Estimated by a model fitted to DFT

ML-r2SCAN gives diffusing Ni interstitials in the 0 charge state in tetragonal ZrO2 a migration barrier of 1.27 eV.